Surrogate-model predictions

Task: estimate the estimated r²SCAN+rVV10 result for MoP(0001) grown on Hf5Al3N(10-10).
Answer: work of separation 4.5 J m-2

Task: estimate the estimated r²SCAN+rVV10 result for Ta6S(10-1) grown on PbSe(110) (remark: this method failed a lab check: work of separation).
Answer: work of separation 2 J m-2